Approximate values: calculated results with some random noise added.

Checked the approximate HSE binding energy (positive if they attract) (between neutral defects) for vanadium substituting for silicon complexed with germanium substituting for silicon in 4H-SiC and got about 0.37 eV.
When antimony substituting for tin complexed with nitrogen substituting for oxygen in rutile SnO$_{2}$ (#136) is treated with approximate HSE, the binding energy (positive if they attract) (between neutral defects) is 0.90 eV.
Going by approximate HSE, the binding energy (positive if they attract) (between neutral defects) for a missing oxygen atom complexed with fluorine substituting for oxygen in sinoite (Si$_{2}$N$_{2}$O) (remark: the host may rearrange around F_O(0)) should be about -0.8 eV.
The approximate HSE functional places the binding energy (positive if they attract) (between neutral defects) for nitrogen at an interstitial site complexed with titanium substituting for hafnium in monoclinic HfO$_{2}$ (#14) (remark: Ti_Hf–N_i can rearrange into a lower defect; N_i can rearrange into a lower defect) at 0.52 eV.
In this work, the binding energy (positive if they attract) (between neutral defects) for boron substituting for beryllium complexed with boron substituting for beryllium in wurtzite BeO (#186) at the approximate HSE level is 3.41 eV.
